Surrogate-model predictions

| Crystal | Method | Work of separation per unit area [J m-2] |
|---|---|---|
| Fm-3m Pt (111)/I4/mmm TiAl3 (112) | estimated r2SCAN+rVV10 | 5.5 |